Neural-network predictions for real and hypothetical materials (not first-principles results).

With ML-r²SCAN, we obtain for Th2ZnFe7Bi2Au5 (Cmcm) a mean sound speed of 1.88 km/s.